Predictions of a model fitted to DFT (not simulated directly)

We ran ML-r2SCAN on Mg2RuGa [P4mm] and found that its reflectivity for light of wavelength 550 nm is 50.2 %.